Estimates from a network trained on simulations for real and hypothetical materials:

Calculations on PdDy2Ge [#14] with ML-r²SCAN (remark: 4f levels left out) yield an estimated electronic band gap of 0.0 eV.

Calculations on RhNiY2 [#38] with ML-r²SCAN yield an estimated electronic band gap of 0.0 eV.